Estimated by a model fitted to DFT

Niobium on the zinc site beside chlorine in place of one selenium atom in zinc-blende ZnSe was studied in ML-estimated HSE06 (remark: shallow levels aren't counted), where its +2/+1 level, VBM-referenced equals 1.36 eV. Within surrogate HSE06, the first-neighbour pair formed by the N interstitial and the W-on-Al substitution in wurtzite AlN (remark: shallow levels aren't counted) is found to have a ε(+1/0) referenced to the valence band edge of 2.64 eV. The nearest-neighbour configuration of the H_i defect and one Al atom in place of a host Si atom in alpha-quartz SiO2 (P3221) was studied in ML-predicted HSE06 (remark: shallow levels aren't counted), where its transition level above valence band (0/-2) equals 6.41 eV. Within ML-predicted HSE06, a nearest-neighbor pair of a Fe_i interstitial and an indium atom occupying a gallium site in wurtzite GaN (remark: shallow levels aren't counted) is found to have a +1/0 ionization level above the VBM of 2.6 eV. Within estimated HSE06, a H interstitial beside Bi on the Si site in 4H-SiC (P63mc) (remark: shallow levels aren't counted) is found to have a thermodynamic 0/-2 level above the valence band of 2.97 eV. Within ML-estimated HSE06, Ti replacing a Si atom beside a Se atom occupying a Si site in diamond cubic Si (Fd-3m) (remark: shallow levels aren't counted) is found to have a thermodynamic charge transition level (+1/0) from the valence band of 0.75 eV. Be on Hf's site next to a vacancy of Hf in monoclinic HfO2 was studied in surrogate HSE06 (remark: shallow levels aren't counted), where its 0/-1 thermodynamic level (from VBM) equals 1.6 eV. A nearest-neighbor pair of an extra, interstitial N atom and a Li_i interstitial in sapphire (Al2O3) was studied in surrogate HSE06 (remark: shallow levels aren't counted), where its +4/+3 level, VBM-referenced equals 0.09 eV.